Estimates, from a fitted model

Columns: ML-estimated E_g [electronvolts]; ML-estimated polycrystalline shear modulus [GPa]; ML-estimated Debye temperature [kelvins]; ML-estimated average atomic volume [Å³]; ML-estimated volume modulus [GPa]
Cs$_2$CdSi$_3$Se$_8$ is 2.83, 9.9, 159, 30.5, 18.4
Na$_{0.96}$K$_{0.04}$InSnS$_4$ is 2.38, 11.8, 201, 25.6, 26.4
In8S2.6Te12.4 is 1.08, 13.2, 164, 32.1, 25.1
SbBrF$_6$ (Pnma) is 3.30, 7.6, 173, 17.66, 11.6
Co$_{0.97}$Zn$_{0.03}$Cl$_2$ is 3.86, 11.9, 213, 21.2, 25.9
Pr$_2$LuS$_3$BrO$_{13}$ is 6.31, 34.6, 360, 14.13, 75
BeCd$_2$NCl$_3$ is 3.41, 15.9, 224, 20.5, 41.6
K$_8$CeO$_6$ is 3.08, 21.0, 322, 20.2, 42.0
Tl$_2$NaBiCl$_6$ is 2.79, 8.6, 145, 29.2, 21.4
BaSb1.94Si0.06Zn2 (Pnma) is 0.20, 24.3, 224, 27.7, 47.1
La$_2$SnSe$_5$ is 0.77, 29.3, 236, 25.6, 66
Cd0.73Ni0.27S is 1.61, 20.3, 227, 21.5, 60
Hg$_5$Ga$_{0.95}$S$_{0.05}$AlSe$_8$ is 1.20, 16.9, 160, 26.3, 42.2
Cs$_2$WO$_{0.4}$Cl$_{5.6}$ is 1.30, 7.1, 140, 29.9, 14.3
AgIn$_{0.92}$Ga$_{0.08}$Te$_2$ is 1.02, 14.5, 159, 32.5, 35.5
Cs$_3$InNb$_2$S$_{11}$ is 2.05, 9.8, 181, 29.1, 18.3
Cd0.47Zn0.5S0.5Se0.53 is 2.46, 22.7, 240, 23.7, 63
Hg$_{0.1}$Cd$_{0.9}$TeSb$_{0.01}$ is 1.10, 14.1, 156, 33.5, 40.4
Cs$_2$Sn$_{0.3}$Pd$_{0.7}$I$_4$Br$_2$ is 1.11, 5.4, 103, 40.5, 11.7
K$_2$Pd$_{0.58}$Zn$_{0.42}$O$_2$ is 1.95, 23.8, 312, 17.27, 53
Bi$_3$ScO$_6$ is 2.79, 39.1, 277, 15.52, 76
Sr$_{2.4}$Ba$_{0.6}$Er$_2$P$_4$S$_{16}$ is 3.18, 18.2, 258, 23.7, 36.8
TlIn0.01Sc0.99P2S7 (C2) is 2.32, 12.3, 215, 23.8, 22.5
RbBi$_3$O$_5$ is 2.71, 19.5, 193, 19.03, 31.1